Estimates, from a fitted model

compound | ML-estimated electrical resistivity [μΩ cm]
Tm2Si2Ru: 150
La3Sb5Pt: 120
HoP2Rh2: 46
MgTi2C: 32
Y0.3La0.7: 90
InMn: 47
I4/mmm RbRu2As2: 90
Bi12Rh4Pr: 190
Pd3PrSi: 66
Pr3Ge12Os4Ru4: 210
CoNbGe: 170
Fe4CaB12: 90
Ni4PrSb12: 90
Hg2Pb: 59
Bi7Mo3: 210
In3W2: 100